Output of a DFT surrogate (not calculations).

According to ML-r²SCAN+rVV10, a-Al-Ti-Sr-O (cation ratio Al:Ti:Sr = 76:14:10) (remark: a learned potential made the glass) has a modulus of elasticity of 130 GPa.
According to ML-r²SCAN, a (001)-oriented surface of Mg6Au5Zn [Immm, orthorhombic] has an E_vac − EF of 4.00 eV.